crystal  method  remark  n-type SBH [eV]
I4/mcm CoSn2(101) on P-3m1 MgO2H2(0001)  ML-r²SCAN+rVV10 with HSE06 band edges  this method failed a lab check  4.7
HoS(100) (Fm-3m)/La2O3(01-11) (P-3m1) Schottky contact  ML-r²SCAN+rVV10 with HSE06 band edges  this method failed a lab check; 4f levels left out  0.8
Cr2AlC(0001) (P6_3/mmc)/SrSiO3(11-1) (C2/c) Schottky contact  ML-r²SCAN+rVV10 with HSE06 band edges  this method failed a lab check  1.7
Fm-3m YP(100) on Cmce P(010)  ML-r²SCAN+rVV10 with HSE06 band edges  this method failed a lab check  0.2
V2GaC(0001) (P6_3/mmc)/NaH(100) (Fm-3m) Schottky contact  ML-r²SCAN+rVV10 with HSE06 band edges  this method failed a lab check  0.6
Bi(0001) (R-3m)/ScVO4(101) (I4_1/amd) Schottky contact  ML-r²SCAN+rVV10 with HSE06 band edges  this method failed a lab check  0.8
Co2MnSi(110) (Fm-3m)/ZnIn2Te4(100) (I-4) Schottky contact  ML-r²SCAN+rVV10 with HSE06 band edges  this method failed a lab check  0.9
Zr2Si(001) (I4/mcm)/CdF2(111) (Fm-3m) Schottky contact  ML-r²SCAN+rVV10 with HSE06 band edges  this method failed a lab check  0.1
TmAu(110) (Pm-3m)/Ag2MoO4(110) (Fd-3m) Schottky contact  ML-r²SCAN+rVV10 with HSE06 band edges  this method failed a lab check; 4f levels left out  1.2
Ti3AlN(100) (Pm-3m)/InN(10-10) (P6_3mc) Schottky contact  ML-r²SCAN+rVV10 with HSE06 band edges  this method failed a lab check  -0.8
Yb3Si5(10-10) (P-62m)/InGaSb2(100) (P-4m2) [zincblende (110)] Schottky contact  ML-r²SCAN+rVV10 with HSE06 band edges  this method failed a lab check  0.0
Pmmn Cu3Al(100) on I-42m Cu2HgGeS4(110)  ML-r²SCAN+rVV10 with HSE06 band edges  this method failed a lab check  0.3